# A fitted model's guesses

tetragonal Ga<sub>4</sub>InSb<sub>2</sub>Te in I-42m was studied in ML-r2SCAN+rVV10, where its ⟨ω<sub>ph</sub>⟩ equals 130 cm⁻¹. Cs3NbTe4 in P4/ncc was studied in ML-r2SCAN+rVV10, where its ⟨ω<sub>ph</sub>⟩ equals 86 cm⁻¹. Within ML-r2SCAN, Ca3V2O3S4 in P63 is found to have a ⟨ω<sub>ph</sub>⟩ of 271 cm⁻¹. Within ML-r2SCAN+rVV10, orthorhombic Cs<sub>2</sub>FeSbS<sub>5</sub> in Pnma is found to have a ⟨ω<sub>ph</sub>⟩ of 170 cm⁻¹.